According to ML-r2SCAN+rVV10, P4/mmm NbIr(101)/R3c LiTaO3(11-20) has a shortest distance across of 2.00 Å.
According to ML-r2SCAN+rVV10, R-3 ZnPdF6(01-12)/Pnnm InS(010) has a shortest distance across of 2.07 Å.